Estimated by a model fitted to DFT

Compound; Theory; Remark; W_sep [J/m²]
YSi(010) [Cmcm] with a NiAs(101̄1) [P6₃/mmc] overlayer; surrogate r²SCAN+rVV10; -; 2.81
P6/mmm MgB2(10-10) on P63/mmc Nb2AlC(0001); surrogate r²SCAN+rVV10; -; 5.47
Pt(111) [Fm3̄m] with a VP(101̄0) [P6₃/mmc] overlayer; surrogate r²SCAN+rVV10; -; 3.71
GeAsSe(001) [Pnna] with a HoN(100) [Fm3̄m] overlayer; surrogate r²SCAN+rVV10; -; 0.45
Sb(0001) on Li2SiO3(100) (lithium metasilicate structure); surrogate r²SCAN+rVV10; this method failed a lab check: a work of adhesion's change between two substrates; 0.22
R-3m Bi(01-12) on P41212 TeO2(101); surrogate r²SCAN+rVV10; this method failed a lab check: work of separation; 0.36
KBr(100) [Fm3̄m] with a GdNbO₄(110) [C2/c] overlayer; surrogate r²SCAN+rVV10; -; 0.6
ScNiSb(110) [F4̄3m] with a WN(101̄0) [P6̄m2] overlayer; surrogate r²SCAN+rVV10; this method failed a lab check: work of separation; 1.42
InF₃(011̄2) [R3̄c] with a NiSb(101̄0) [P6₃/mmc] overlayer; surrogate r²SCAN+rVV10; this method failed a lab check: work of separation; 0.63
AlP(100) [F4̄3m] with a Pt₂Si₃(101̄0) [P6₃/mmc] overlayer; surrogate r²SCAN+rVV10; this method failed a lab check: work of separation; 2.1
Nb₃Te(100) [Pm3̄n] with a ZrSi₂(010) [Cmcm] overlayer; surrogate r²SCAN+rVV10; -; 4.38
Cu₂CdGeTe₄(001) [I4̄2m] with an IrO₂(110) [P4₂/mnm] overlayer; surrogate r²SCAN+rVV10; this method failed a lab check: work of separation; 1.07
Sr(111)/Sc-terminated ScB₂(112̄1); surrogate r²SCAN+rVV10; this method has passed no lab check, and failed one on pairs that react; 1.13
Ru(0001) [P6₃/mmc] with a Pd₃S(111) [Cmcm] overlayer; surrogate r²SCAN+rVV10; -; 3.39
BiAlO₃(112̄0) [R3c] with a Ti₂AlN(0001) [P6₃/mmc] overlayer; surrogate r²SCAN+rVV10; this method failed a lab check: work of separation; 4.62
Na₂PtO₂(011) [Immm] with a ScAlCO(011̄2) [R3̄m] overlayer; surrogate r²SCAN+rVV10; -; 1.24
La₂O₂S(0001) [P3̄m1] with a RbSmS₂(0001) [R3̄m] overlayer; surrogate r²SCAN+rVV10; -; 0.22
GaSe(0001) [P6̄m2] with a Sn(100) [I4₁/amd] overlayer; surrogate r²SCAN+rVV10; this method failed a lab check: work of separation; 0.31
Ccce AuSn4(001) on Pm-3m FeNi3(111); surrogate r²SCAN+rVV10; -; 2.64
YAg(111) [Pm3̄m] with an YB₂(101̄1) [P6/mmm] overlayer; surrogate r²SCAN+rVV10; -; 2.13
Cu₂GeTe₃(121) [Imm2] with a Cu₂SnTe₃(121) [Imm2] overlayer; surrogate r²SCAN+rVV10; -; 1.08
InTe(110) [Fm3̄m] with a Co₂Al₉(101) [P2₁/c] overlayer; surrogate r²SCAN+rVV10; -; 1.51
ScTaO₄(010) [P2/c] with a Nb₃Pt(110) [Pm3̄n] overlayer; surrogate r²SCAN+rVV10; this method failed a lab check: work of separation; 1.9
I4/mmm NbPd3(112) on I4/mcm Ta5Si3(101); surrogate r²SCAN+rVV10; -; 4.2
Ti₂O₃(0001) [R3̄c] with an YSi(010) [Cmcm] overlayer; surrogate r²SCAN+rVV10; -; 2.16
Pmmn Cu3Al(001) on Fd-3m LaRh2(110); surrogate r²SCAN+rVV10; -; 3.03
SnF₃(100) [Fm3̄m] with a Ge(100) [Fd3̄m] overlayer; surrogate r²SCAN+rVV10; -; 0.54
AlAs(110) [F4̄3m] with a Rb₂PbCl₆(110) [Fm3̄m] overlayer; surrogate r²SCAN+rVV10; -; 1.11
Cd(0001)/Zr-terminated SrZrO₃(101); surrogate r²SCAN+rVV10; this method failed a lab check: a work of adhesion's change between two substrates; 0.64
TiSi₂(111) [Fddd] with a Na(110) [Im3̄m] overlayer; surrogate r²SCAN+rVV10; -; 1.17
CuCrO₂(112̄0) [R3̄m] with a NdZn(111) [Pm3̄m] overlayer; surrogate r²SCAN+rVV10; this method failed a lab check: work of separation; 2.22
Cu(111)/NaF(001); surrogate r²SCAN+rVV10; this method failed a lab check: a work of adhesion's change between two substrates; 0.38